Rough figures, taken from calculations and perturbed at random

approximate HSE06 gives a complex of one Ga atom in place of a host In atom and Mo on the In sublattice at nearest-neighbour separation in bixbyite In2O3 a binding energy (positive if they attract) (Ga_In(0) + Mo_In(+3) → Ga_In–Mo_In(+3)) of 0.26 eV.